{"formula": "SrSiO3", "sg": "Pm-3m", "case": "N on O's site", "xc": "ML-r²SCAN with HSE06 band edges", "remark": "further charges may be stable", "(0/-) CTL above the VBM [eV]": 2.28}
{"formula": "a-Si0.47Ta0.4Al0.09Y0.04O1.63N0.33", "xc": "an ML model of a learned potential", "ρ [g/cm³]": 4.67}
{"formula": "K2Br", "sg": "P63/mmc, No. 194", "xc": "ML-r²SCAN", "modulus of rigidity (G) [GPa]": 3.60}
{"formula": "La2Zr2Al2Au2O13", "sg": "P1", "xc": "ML-r²SCAN", "remark": "without LO-TO splitting", "highest phonon wavenumber at q = 0 (without LO–TO splitting) [1/cm]": 771}